Task: estimate the ML-DFT-HSE06 result for the VYO4(131) surface (Cmmm) (from the bulk band edges).
Answer: ionisation energy 7.6 eV

Task: estimate the ML-DFT-r2SCAN result for the PbTa2O6(010) surface (C2/m) (from the bulk band edges).
Answer: ionisation energy 6.4 eV

Task: estimate the ML-DFT-HSE06 result for the K3LaP2S8(112) surface (P21/c) (from the bulk band edges).
Answer: ionisation energy 5.6 eV

Task: estimate the ML-r2SCAN+rVV10 result for the (110) surface of AsF5 (C2/c) (from the bulk band edges).
Answer: ionisation energy 10.9 eV